Estimates, from a fitted model

Columns: ML-estimated formation energy [eV/atom]; ML-estimated melting temperature [K]
Ca2N3 (No. 12): -0.64 1240
Na3MoN3: -0.47 1033
K3Sn2As2P11: -0.30 859
Cs9As5Mn3: -0.54 910
europium hafnate pyrochlore: -3.7 2506
K7Na6Al3O11: -2.1 1236
LuF2: -3.6 1504
LiY2Cl7: -2.5 870
AlCo2Pt (No. 225): -0.48 1664
K6Te12Ga: -0.69 799
Pd0.95Pb0.05N2: 0.39 1034
Rb3BeF5: -3.2 925
MgO3: -1.5 1068
RbDySe2: -2.0 1716
Mn0.5Ni0.5Se: -0.59 1232
Ti4.8Dy0.2Sn3: -0.49 1823
Fe3Sb: -0.03 1289
KVO2F2: -2.7 761
Ca4Mg2Ta2Mo2O17: -2.9 1711
SrCa4F10: -4.2 1532
arsenic trifluoride: -2.2 299
CuMo3: 0.07 1863
Cs2ReBr6: -1.3 908
Mg13Ni3: -0.07 877